ML estimates for real and hypothetical materials:

Sr3Ti3Co2Ni6As6 (space group Pmma) | ML-r2SCAN | Im ε_inter at ħω = 0.75 eV: 27
Mg15Pd28 (space group P1) | ML-r²SCAN+U (remark: probably metallic, and in good metals electrons carry most of the heat) | minimum lattice thermal conductivity: 0.83 W m⁻¹ K⁻¹